ML-HSE06 with spin–orbit coupling predicts that Hg0.4375Cd0.5625Te/InSb on Hg0.25Zn0.75Te(001) (remark: this method failed a lab check) has a valence band step from InSb to Hg₀.₄₃₇₅Cd₀.₅₆₂₅Te of -0.48 eV.
ML-HSE06 with spin–orbit coupling gives the InAs₀.₉₃₇₅Sb₀.₀₆₂₅–Al₀.₅Ga₀.₅Sb heterointerface, strained to InAs (001) (remark: this method failed a lab check) a valence band step from Al₀.₅Ga₀.₅Sb to InAs₀.₉₃₇₅Sb₀.₀₆₂₅ of -0.33 eV.
ML-HSE06 with spin–orbit coupling predicts that GaAs0.5P0.5/Al0.9375Ga0.0625As0.375P0.625 on GaAs(001) (remark: this method failed a lab check) has a valence band step from Al₀.₉₃₇₅Ga₀.₀₆₂₅As₀.₃₇₅P₀.₆₂₅ to GaAs₀.₅P₀.₅ of 0.59 eV.
ML-HSE06 with spin–orbit coupling predicts that the In₀.₆₂₅Al₀.₃₇₅As₀.₃₁₂₅P₀.₆₈₇₅–In₀.₅Al₀.₅As₀.₇₅Sb₀.₂₅ heterointerface, strained to GaSb (001) (remark: this method failed a lab check) has a valence band step from In₀.₅Al₀.₅As₀.₇₅Sb₀.₂₅ to In₀.₆₂₅Al₀.₃₇₅As₀.₃₁₂₅P₀.₆₈₇₅ of -0.24 eV.
ML-HSE06 with spin–orbit coupling gives the In₀.₁₈₇₅Al₀.₈₁₂₅N–Cd₀.₁₂₅Zn₀.₈₇₅O heterointerface, strained to Mg₀.₁₂₅Zn₀.₈₇₅O (0001) (remark: this method failed a lab check) a valence band step from Cd₀.₁₂₅Zn₀.₈₇₅O to In₀.₁₈₇₅Al₀.₈₁₂₅N of -0.42 eV.
ML-HSE06 with spin–orbit coupling gives the AlAs₀.₆₈₇₅Sb₀.₃₁₂₅–InAs₀.₂₅P₀.₇₅ heterointerface, strained to In₀.₈₇₅Al₀.₁₂₅As (001) (remark: this method failed a lab check) a valence band step from InAs₀.₂₅P₀.₇₅ to AlAs₀.₆₈₇₅Sb₀.₃₁₂₅ of 0.22 eV.
ML-HSE06 with spin–orbit coupling gives the CdSe–ZnSe₀.₂₅Te₀.₇₅ heterointerface, strained to ZnSe₀.₅Te₀.₅ (110) (remark: this method failed a lab check) a valence band step from ZnSe₀.₂₅Te₀.₇₅ to CdSe of -0.60 eV.
ML-HSE06 with spin–orbit coupling gives the InP₀.₁₂₅Sb₀.₈₇₅–In₀.₄₃₇₅Al₀.₅₆₂₅As₀.₁₂₅Sb₀.₈₇₅ heterointerface, strained to In₀.₃₇₅Al₀.₆₂₅Sb (110) (remark: this method failed a lab check) a valence band step from In₀.₄₃₇₅Al₀.₅₆₂₅As₀.₁₂₅Sb₀.₈₇₅ to InP₀.₁₂₅Sb₀.₈₇₅ of 0.35 eV.
ML-HSE06 with spin–orbit coupling gives the GaAs₀.₅Sb₀.₅–Al₀.₈₇₅Ga₀.₁₂₅P heterointerface, strained to GaAs (001) (remark: this method failed a lab check) a valence band step from Al₀.₈₇₅Ga₀.₁₂₅P to GaAs₀.₅Sb₀.₅ of 1.49 eV.
ML-HSE06 with spin–orbit coupling predicts that In0.4375Ga0.5625As0.4375Sb0.5625/InAs on AlSb(001) (remark: this method failed a lab check) has a valence band step from InAs to In₀.₄₃₇₅Ga₀.₅₆₂₅As₀.₄₃₇₅Sb₀.₅₆₂₅ of 0.37 eV.
ML-HSE06 with spin–orbit coupling predicts that the ZnO–Al₀.₁₂₅Ga₀.₈₇₅N heterointerface, strained to ZnO (0001) (remark: this method failed a lab check) has a valence band step from Al₀.₁₂₅Ga₀.₈₇₅N to ZnO of 0.10 eV.
ML-HSE06 with spin–orbit coupling predicts that the AlAs₀.₆₂₅Sb₀.₃₇₅–GaAs₀.₉₃₇₅Sb₀.₀₆₂₅ heterointerface, strained to InP (001) (remark: this method failed a lab check) has a valence band step from GaAs₀.₉₃₇₅Sb₀.₀₆₂₅ to AlAs₀.₆₂₅Sb₀.₃₇₅ of -0.32 eV.